crystal & method & grain boundary segregation free energy [eV] \\
\hline
Ni dissolved in Ru at 500 K & ML-r²SCAN & -0.4 \\
Mn dissolved in Al at 550 K & ML-r²SCAN & -0.1 \\
In dissolved in Ag at 650 K & ML-r²SCAN & -0.1 \\
Fe dissolved in Pd at 800 K & ML-r²SCAN & -0.1 \\
Ru in Ta at 900 K & ML-r²SCAN & -0.4 \\
Mg in Ir at 600 K & ML-r²SCAN & -0.4 \\
O solute in hcp Co at 600 K & ML-r²SCAN & -0.9 \\
Tc dissolved in Ni at 600 K & ML-r²SCAN & -0.2 \\
Tl dissolved in Ir at 600 K & ML-r²SCAN & -1.1 \\
N dissolved in Mo at 900 K & ML-r²SCAN & -2.1 \\
H dissolved in Ir at 750 K & ML-r²SCAN & -0.5 \\
Cd dissolved in Al at 550 K & ML-r²SCAN & -0.4 \\
Tl dissolved in Ir at 650 K & ML-r²SCAN & -1.1 \\
Ni dissolved in Au at 450 K & ML-r²SCAN & -0.2 \\
Ti dissolved in Au at 850 K & ML-r²SCAN & -0.1 \\
Br dissolved in Cu at 550 K & ML-r²SCAN & -1.1 \\